According to ML-r2SCAN+rVV10 shifted to the HSE06 gap, Cs3K3Cd4Cl14 (C2/m, No. 12) has a direct absorption onset at α = 10 μm⁻¹ of 5.69 eV.
At the ML-r2SCAN shifted to the HSE06 gap level, Sb2AlCrS6 (C2/c) shows a direct absorption onset at α = 10 μm⁻¹ of 2.38 eV.
At the ML-r2SCAN+U shifted to the HSE06 gap level, LiAgMnCl4 (Imma, No. 74) shows a direct absorption onset at α = 10 μm⁻¹ of 5.73 eV.
According to ML-r2SCAN shifted to the HSE06 gap, KBi3O4Br2 (Amm2) has a direct absorption onset at α = 10 μm⁻¹ of 4.41 eV.
At the ML-r2SCAN+rVV10 shifted to the HSE06 gap level, Fr2GaNaBr6 (Fm-3m, No. 225) shows a direct absorption onset at α = 10 μm⁻¹ of 4.33 eV.
At the ML-r2SCAN shifted to the HSE06 gap level, Cs2RbTlF6 (Fm-3m, No. 225) shows a direct absorption onset at α = 10 μm⁻¹ of 6.85 eV.
According to ML-r2SCAN+U shifted to the HSE06 gap, In3CrF6 (P4/mnc) has a direct absorption onset at α = 10 μm⁻¹ of 3.46 eV.
At the ML-r2SCAN+rVV10 shifted to the HSE06 gap level, TlSnClF2 (P21/m, No. 11) shows a direct absorption onset at α = 10 μm⁻¹ of 4.30 eV.
At the ML-r2SCAN+rVV10 shifted to the HSE06 gap level, TlAlP2Se6 (P-1) shows a direct absorption onset at α = 10 μm⁻¹ of 3.03 eV.
According to ML-r2SCAN+rVV10 shifted to the HSE06 gap, KTlZnGaAgTe4 (P-1, No. 2) has a direct absorption onset at α = 10 μm⁻¹ of 2.42 eV.
At the ML-r2SCAN shifted to the HSE06 gap level, RbMnP3O9 (P-6c2, No. 188) shows a direct absorption onset at α = 10 μm⁻¹ of 8.32 eV.
At the ML-r2SCAN+U shifted to the HSE06 gap level, Mn6W2O9 (P-31m, No. 162) shows a direct absorption onset at α = 10 μm⁻¹ of 2.79 eV.
At the ML-r2SCAN shifted to the HSE06 gap level, MgSc(CN2)N (R3m, No. 160) shows a direct absorption onset at α = 10 μm⁻¹ of 4.62 eV.
According to ML-r2SCAN shifted to the HSE06 gap, LiTh2B3N6 (C2/c) has a direct absorption onset at α = 10 μm⁻¹ of 4.20 eV.
At the ML-r2SCAN+U shifted to the HSE06 gap level, KNa2UCl6 (C222, No. 21) shows a direct absorption onset at α = 10 μm⁻¹ of 4.08 eV.
At the ML-r2SCAN+rVV10 shifted to the HSE06 gap level, MgAl3As3Te (Pmc21) shows a direct absorption onset at α = 10 μm⁻¹ of 3.47 eV.